| formula | symmetry | theory | birefringence at long wavelengths |
|---|---|---|---|
| Rb2GdYTe4 | #164 | ML-r2SCAN+rVV10 shifted to the HSE06 gap | 0.15 |
| Rb2CaCe2S6 | C2/m | ML-r2SCAN+rVV10 shifted to the HSE06 gap | 0.24 |